Formula  Symmetry  Method  Estimated least direct gap slope with log volume [eV]
β-tin(II) tetraborate  -  ML-r²SCAN  -0.6
MgCrP2O7  C2  ML-r²SCAN+U  1.2
Al2InN3  Cc, no. 9  ML-r²SCAN  -5.8
F30Ge4Hf3Mg  P-3m1, no. 164  ML-r²SCAN  -3.7
BeY2TiN4  I-42m  ML-r²SCAN  0.5
olivine-type Mg2Se4Si  -  ML-r²SCAN  0.4
CoFeRh4Se8  F-43m, no. 216  ML-r²SCAN  1.1
BiCrMnO12Sb2W  P-1, no. 2  ML-r²SCAN+U  2.4